Estimates for ideal, clean interfaces

ML-r²SCAN+rVV10 gives Fe4N (100) with a ZrC (100) overlayer a separation work of 3.8 J m⁻².

ML-r²SCAN+rVV10 predicts that Fm-3m SnTe(111) on P63mc CdSe(0001)B has a separation work of 0.78 J m⁻².